A fitted model's guesses for possibly hypothetical materials.

Task: estimate the ML-r2SCAN+rVV10 result for the RuGa<sub>2</sub>(010) [Fddd]/Ag<sub>2</sub>SO<sub>4</sub>(111) [Fddd] interface (remark: this method failed a lab check).
Answer: work of interfacial separation 1.42 J/m^2

Q: What does ML-r2SCAN+rVV10 give for amorphous W73Hf27 oxynitride with 47% N (remark: a learned potential made the glass)?
A: The E-modulus is 114 GPa.

Task: estimate the ML-HSE06+SOC result for the In<sub>x</sub>Al<sub>1−x</sub>N (x = 0.125)/In<sub>x</sub>Al<sub>1−x</sub>N (x = 0.0625) heterojunction, strained to ZnO (0001) (remark: this method failed a lab check).
Answer: CBO (second layer relative to the first layer) 0.32 eV

Q: What does ML-r2SCAN with hybrid band edges give for a-Pr<sub>0.9</sub>Hf<sub>0.1</sub>O<sub>1.55</sub> on GaN (remark: a learned potential made the glass; this method failed a lab check; 4f levels left out)?
A: The conduction band offset (barrier for electrons) is 1.51 eV.

Task: estimate the ML-HSE06+SOC result for Cd0.3125Mg0.6875S/Si0.9375Sn0.0625 on Si0.71875Ge0.28125(001) (remark: this method failed a lab check).
Answer: CBO (second layer relative to the first layer) -0.22 eV

Task: estimate the ML-r2SCAN result for C and Ta on each other's sites in Ta4C3 (space group R3m) (charge: 0).
Answer: energy cost of swapping two nearby atoms 12.45 eV

Task: estimate the ML-r2SCAN result for CuMnCr<sub>4</sub>Se<sub>8</sub> (space group F-43m) (remark: without LO-TO splitting).
Answer: highest optical phonon frequency at Γ 280 cm^-1

Q: What does ML-r2SCAN give for SrWN(102) (space group P4<sub>2</sub>/mmc)?
A: The work function is 2.86 eV.

Task: estimate the ML-r2SCAN result for Mg<sub>4</sub>ScNi<sub>3</sub>GeP (space group P6<sub>2</sub>22).
Answer: heat of formation -0.49 eV atom⁻¹

Task: estimate the ML-r2SCAN+U result for the (010) surface of Mn2As2O7 (space group Ccc2).
Answer: specific surface energy 0.54 J/m^2

Task: estimate the ML-r2SCAN result for MnFe<sub>6</sub>NbTe<sub>12</sub> (space group P312).
Answer: heat of formation -0.17 eV atom⁻¹

Q: What does ML-r2SCAN with HSE06 band edges give for a Dy dopant on a Sc site (Dy<sub>Sc</sub>) in Y<sub>3</sub>ScO<sub>6</sub> (space group R-3) (remark: further charges may be stable; 4f levels left out)?
A: The trap level E<sub>t</sub> − E<sub>v</sub> (0/+) is 0.56 eV.